Estimates, from a fitted model

For each compound: ML-estimated band gap [eV]; ML-estimated dielectric constant; ML-estimated volume per atom [Å³/atom]
Rb2Li2CoS3 is 2.30, 8, 23.6
TiWO5 is 3.00, 26, 14.84
Sr2BaAs2 is 1.63, 15, 35.5
CeSbO4 is 3.03, 14, 13.89
RbEuV8Ge3S19 is 0.66, 13, 19.66
La4Si3Se6O6 (No. 148) is 3.06, 14, 20.5
Tl2SiTe3 is 0.85, 22, 32.6
SeS2 (selenium disulfide) is 2.21, 7.0, 25.9
CH5N2SnCl3 is 3.42, 7.1, 15.35
Ga0.02TePb0.98 is 0.33, 370, 33.2
Cd7InSe6Cl5 is 2.40, 11, 26.1
TaSeI3 is 1.05, 9, 34.3
BiOBr0.91I0.09 is 2.32, 44, 21.3
Na0.6K2.4ZnB5O10 is 4.09, 5.6, 12.89
Cs0.8Rb1.2WS4 is 2.58, 8, 31.2
Ba1.94Ca0.06CrBiTe5 is 0.31, 32, 33.5
Rb0.05Na0.95SbTe2 (No. 225) is 0.54, 52, 31.9
Ga3.92Al0.08PbS7 is 3.03, 16, 22.6
RhSi3As3 is 1.24, 21, 18.23
Ga2CuSe3.49S0.01 is 1.62, 11, 22.8
Zn0.76Ca0.24O is 3.51, 10, 12.82
AgCe(PbS3)2 is 1.19, 31, 24.0
Cu2GeTe2.22S0.78 is 0.54, 15, 24.0
Sn0.99Ge0.01Se is 0.88, 35, 26.7